Properties predicted by machine learning

crystal; symmetry; theory; result
LaAu3Si; P4/nmm, #129; ML-r2SCAN; plasmonic quality −ε1/ε2 at 633 nm 0.32
MoGa13; C2/m, #12; ML-r2SCAN; cohesive energy 3.06 eV/atom
Ba3Ca2P6N4; Cc, #9; ML-r2SCAN; hole density of states mass 1.88 m_e
BiCrO3; R3m, #160; ML-r²SCAN+U shifted to the HSE06 gap; refractive index at long wavelengths 2.41